Surrogate-model predictions

With ML-estimated r2SCAN+rVV10, we obtain for HfSiO4(101) [I41/amd]/CdF2(111) [Fm-3m] an interfacial work of separation of 1.24 J/m2. With ML-estimated r2SCAN+rVV10, we obtain for YSe(100) [Fm-3m]/ZnIn2Te4(100) [I-4] (remark: this method failed a lab check: work of separation) an interfacial work of separation of 0.73 J/m2. With ML-estimated r2SCAN+rVV10, we obtain for Pm-3n V3Sb(111) on P63/mmc Zn(0001) an interfacial work of separation of 2.86 J/m2. With ML-estimated r2SCAN+rVV10, we obtain for BiO2(111) [C2/c]/InNbO4(110) [P2/c] an interfacial work of separation of 1.35 J/m2.